* Co4Ge3 (space group I4/mmm, No. 139), (102) face: ML-r2SCAN surface energy 1.34 J/m2
* ordered Sn0.875Ge0.125O2 (space group Immm, No. 71), H interstitial defect (H_i): an ML model of the study of a defect (r²SCAN, against HSE06's band edges) (remark: further charges may be stable) defect's formation energy in mid-gap, under the growth that favours it -0.55 eV
* amorphous Al43Hf31Si26 oxide: ML-r²SCAN+rVV10 (remark: a learned potential made the glass) formation energy -3.29 eV/atom
* tellurium tetrafluoride (space group Fdd2, No. 43): ML-r2SCAN static dielectric constant 8.7
* CsTiIO6 (space group P2_1/c, No. 14), (010) face: ML-r2SCAN ionization potential 6.07 eV
* Ca6Re6Ag2N19O4 (space group Cm, No. 8), (201) face: ML-r2SCAN surface energy 0.84 J/m2
* magnesium hexafluorozirconate (space group R-3, No. 148): ML-r²SCAN+rVV10 shear modulus 28.4 GPa
* LuGe2 (space group Fd-3m, No. 227): ML-r2SCAN plasma frequency 5.76 eV